Estimated by a model fitted to DFT

compound  theory  remark  work of separation [J/m2]
rhombohedral Bi2Te2Se(0001) with a TaN(11-20) (P-6m2) overlayer  ML-estimated r2SCAN+rVV10  this method failed a lab check: work of separation  1.35
hexagonal SrAgP(10-14) with an A15 Cr3Si(100) overlayer  ML-estimated r2SCAN+rVV10  this method failed a lab check: work of separation  1.94
I4/mcm Mo2B(001) on R-3m NaN3(01-12)  ML-estimated r2SCAN+rVV10  this method failed a lab check: work of separation  0.94
Pnma HfSi(001) on P4mm PbTiO3(100)  ML-estimated r2SCAN+rVV10  this method failed a lab check: work of separation  1.69